Neural-network predictions (not calculations)

Calculations on a cubic RuAl(111)/orthorhombic InSbS3(001) stack with ML-r2SCAN+rVV10 with HSE06 band edges (remark: this method failed a lab check) yield an electron barrier of 0.54 eV.
With ML-r2SCAN+rVV10 with HSE06 band edges, we obtain for Pm-3m ScPd3(110) on C2/c GdNbO4(110) (remark: this method failed a lab check; 4f levels left out) an electron barrier of 1.24 eV.